formula  symmetry  method  cohesive energy per atom with spin-orbit coupling (SOC) [eV/atom]
orthorhombic Ti₇Mn₈Nb₁₄Zn₂Fe  Pmc2₁  ML-r2SCAN  4.88
tetragonal Zr₉CuSi₃Ge₃Au₁₂  P4mm  ML-r2SCAN  5.01
tetragonal HfMn₄Ir₅  P4/mmm  ML-r2SCAN  5.69
orthorhombic Pb₃O₂Br₂  Pnma  ML-r2SCAN+rVV10  3.19
orthorhombic Y₃Mg₂Co₃Zn  Amm2  ML-r2SCAN  3.57
NaIrCl6  C2  ML-r2SCAN+rVV10  2.94
tetragonal CuZnTe₂  I4̄2d  ML-r2SCAN+rVV10  2.80
TlHgPdBr5  C2/c  ML-r2SCAN+rVV10  2.25
monoclinic CaNi₃Sb₂  C2/m  ML-r2SCAN  3.87
MgNi4Zn2Sn  P4/mmm  ML-r2SCAN  3.43
triclinic N₁₅H₉BrClF₄IS₃  P1̄  ML-r2SCAN+rVV10  3.41
cubic CaAuGa  P2₁3  ML-r2SCAN  3.56
TiS  I41md  ML-r2SCAN  5.45
orthorhombic AuFeIrS₃  Cmcm  ML-r2SCAN  4.26
trigonal Pt₇AlSi₂  P3̄1m  ML-r2SCAN  5.59
Ta3Ga2N  P4132  ML-r2SCAN  6.17
La2PtSn6  P-3m1  ML-r2SCAN  4.11
orthorhombic Ba₂MgHfSe₅  Cmc2₁  ML-r2SCAN+rVV10  4.75
triclinic Na₃Te₂H₁₄C₉Cl₂O₈  P1̄  ML-r2SCAN+rVV10  4.29
rhombohedral As₈Te₃  R3̄m  ML-r2SCAN+rVV10  2.79
orthorhombic K₂AgCaCl₅  Cmc2₁  ML-r2SCAN+rVV10  3.63
trigonal ordered Ba₀.₅Ca₀.₅SrGe  P3̄m1  ML-r2SCAN  3.18
Ca5Al4Ag14Pd7  I4/mmm  ML-r2SCAN  3.56
tetragonal ScRuSb₂  P4/nmm  ML-r2SCAN  4.34